Estimates from a network trained on simulations for known or invented materials

When Sr₃Si₃Ga₂ (Cmcm, No. 63) is calculated with ML-r2SCAN meta-GGA, the volume-specific absorption cross-section σ_abs/V of a small sphere in H₂O (700–1350 nm) is 7.77 μm²/μm³.

When La₆YIn₂ (C2/m, No. 12) is calculated with ML-r2SCAN meta-GGA, the volume-specific absorption cross-section σ_abs/V of a small sphere in H₂O (700–1350 nm) is 3.87 μm²/μm³.